These calculated values have been blurred a little, so none is exact.

The table lists the approximate DFT-r2SCAN interface segregation energy with respect to a bulk-like site in Si0.75Ge0.25 for Se incorporated on Ge or Si sites at the boundary between the Si0.75Ge0.25 layer and the underlying Si(001) (1.69×10¹⁴ per cm²) (remark: the alloy is an ordered stand-in) as about 0.01 eV.
The table lists the approximate PBE0 (+/0) CTL above the VBM for the v_N-Mg_B complex in h-BN as about 1.2 eV.
Q: What is the approximate dielectric-dependent hybrid + spin-orbit coupling valence band offset (KNbO3 relative to BiInO3) for the interface of KNbO3 with BiInO3 on KNbO3(001)? A: about -0.68 eV.
The approximate DFT-r2SCAN number for the metastable (-/2-) CTL above the VBM of Ga_Hf in monoclinic HfZrO4 (Pc, an ordered alloy) is 4.80 eV.
The approximate DFT-r2SCAN data give the rigid work of separation for a film of largely disordered Mg3Re on a-HfO2, with 4.5 O/nm² at the interface (remark: a learned potential made the glass) as 3.65 J/m^2.
At the approximate DFT-r2SCAN level, the rigid work of separation for largely disordered Al3Zr on amorphous HfO2 (remark: a learned potential made the glass) is 2.5 J/m^2.
Approximate DFT-HSE06 | the Te_Si-Se_Si complex in Si | (2+/+) CTL below the CBM | about 0.18 eV
Modelling a MoAl5 contact to AlN(000-1) (remark: this method failed its lab check) with approximate r²SCAN with HSE06 band edges, one finds that the Schottky barrier Φ_p is 3.24 eV.
As for K_i diffusion in tetragonal InGaAs2 (P-4m2, ordered zinc-blende, q = +1), the E_mig for 3D diffusion with approximate DFT-r2SCAN comes out at about 1.09 eV.
According to approximate DFT-r2SCAN, the lowest obtained energy ΔE_min at 4.37 Å defect spacing and charge +1, measured from the closest-pair configuration for the Hf_Al-Ga_Al complex in AlN equals about -0.01 eV.
Going by approximate DFT-r2SCAN, the E(Si site, 2nd atomic layer of Si) − E(main interface site) for B incorporated on Ge or Si sites at the boundary between the Si0.75Ge0.25 layer and the underlying Si(001) (1.69×10¹⁴ per cm²) (remark: the alloy is an ordered stand-in) should be -0.02 eV.
Q: What is the approximate DFT-HSE06 pair binding energy (Fermi level in the middle of the gap, > 0 is attractive) for the Si_Ga-Be_Ga complex in GaN? A: about 0.7 eV.
The approximate r²SCAN+rVV10 with HSE06 band edges value of the conduction band offset (SrZrN2 relative to ZnAl2S4) for a SrZrN2(10-14)/ZnAl2S4(110) heterostructure is 0.5 eV.
When the interface of Ga0.9375In0.0625Sb with AlSb on InAs(001) is treated with approximate HSE06 + spin-orbit coupling, the conduction band offset (AlSb relative to In0.0625Ga0.9375Sb) is 0.26 eV.
The valence band offset (ZrNI relative to WS2) that approximate r²SCAN+rVV10 with HSE06 band edges assigns to a bilayer with WS2 on top of ZrNI (remark: this method failed a lab check: barrier for holes) is about 0.17 eV.
Within the approximate r²SCAN+rVV10 with HSE06 band edges approximation, the valence band offset (WSe2 relative to SrFI) for a bilayer with SrFI on top of WSe2 (remark: this method failed a lab check: barrier for holes) takes the value about 2.1 eV.
